Calculated results with some random noise added

alpha-quartz SiO2 in P3221, C_O-S_O pair by approximate HSE06 (remark: C_O–S_O(-1) has rearranged away from the named sites; C_O–S_O(-2) has rearranged away from the named sites) → -1/-2 level, VBM-referenced 4.63 eV
rhombohedral LaAlO3, diffusing Si interstitials in the +4 charge state by approximate HSE06 (remark: r2SCAN's barrier changed by +0.31 eV from the smaller supercell to the larger, so it may not be converged in the cell's size) → migration barrier (in all three dimensions) 0.46 eV